According to ML-r²SCAN+SOC, NH4TlF4 in P-31m has a conduction spin splitting coefficient α of 0.0000 eV Å.